{"formula": "Zr3ScB", "sg": "Pm-3m", "xc": "ML-r²SCAN", "Pugh ratio (K/G)": 1.63}
{"formula": "PbTaO2Cl", "sg": "Cmcm", "xc": "ML-r²SCAN", "Pugh ratio (K/G)": 2.48}
{"formula": "TiMo2Ga", "sg": "Ama2", "xc": "ML-r²SCAN", "Pugh ratio (K/G)": 2.38}
{"formula": "La3Y2Cu2C3Se9", "sg": "P-1", "xc": "ML-r²SCAN", "Pugh ratio (K/G)": 2.05}
{"formula": "TiTa4B10", "sg": "Cmmm", "xc": "ML-r²SCAN", "Pugh ratio (K/G)": 1.35}
{"formula": "Ba-Ag-Zn compound BaAgZn2", "sg": "Pmmm", "xc": "ML-r²SCAN", "Pugh ratio (K/G)": 3.08}
{"formula": "SrAu2MgSb", "sg": "P21/m", "xc": "ML-r²SCAN+rVV10", "Pugh ratio (K/G)": 2.85}
{"formula": "indium tantalum telluride InTa6Te6", "sg": "C2/m", "xc": "ML-r²SCAN+rVV10", "Pugh ratio (K/G)": 1.86}